- Nb4Ta4SnO21 in #13: ML-r²SCAN (remark: without LO-TO splitting) highest zone-center phonon frequency 964 cm-1
- Cd4SeTe3 in #31, tellurium antisite on the cadmium site: ML-r2SCAN+rVV10 with HSE06 band edges (remark: further charges may be stable) transition level above valence band (+1/0) 0.44 eV
- cobalt-zirconium-boron glass (69 at.% Co, 25 at.% Zr and 6 at.% B): ML-r²SCAN (remark: a learned potential made the glass) density 8.01 g/cm³
- Co6Cd6IBr2(0001) slab in #187: ML-RPBE adsorption energy of S by RPBE 0.38 eV
- CaY4Se5 in R-3m: ML-LDA bulk modulus 84 GPa
- Dy2Ba3O6 in #139, barium vacancy: ML-DD-RSH-CAM (remark: further charges may be stable; 4f levels left out) transition level above valence band (+1/0) 1.27 eV
- Bi3DyMgSi3O13 in #143, temperature: 300: ML-r²SCAN mean lattice thermal conductivity with one isotope of each element at 300 K by the Boltzmann equation in r2SCAN 1.47 W/(m K)
- MoAl2O6 in #146, interstitial hydrogen atom, in the growth environment that most promotes this defect: ML-r2SCAN with HSE06 band edges (remark: further charges may be stable) formation energy with Fermi level in mid gap -0.49 eV
- BaLaBiO4 in Imma: ML-r²SCAN (remark: without LO-TO splitting) highest zone-center phonon frequency 514 cm-1
- barium in titanium at 400 K: ML-r²SCAN free energy of segregation to grain boundaries -0.67 eV
- NpCsBS4 in #11: ML-r²SCAN hole mass 2.15 m_e
- TaB2 (10-12) [P6/mmm] on WSi2 (110) [I4/mmm]: ML-r2SCAN+rVV10 (remark: this method failed a lab check) work of separation 4.04 J/m²
- Cu (100)/single-layer GaS junction: ML-r2SCAN+rVV10 unrelaxed work of separation 0.71 J/m²
- BeGa2ThN4 in I-42m: ML-HSE estimated band gap 2.97 eV
- KCu(CO3)(OH) in #176: ML-r2SCAN+rVV10 (remark: without LO-TO splitting) highest zone-center phonon frequency 3490 cm-1
- monolayer HfSe2 on Nb2CS2: ML-r2SCAN+rVV10 with HSE06 band edges (remark: this method failed a lab check) electron barrier 0.88 eV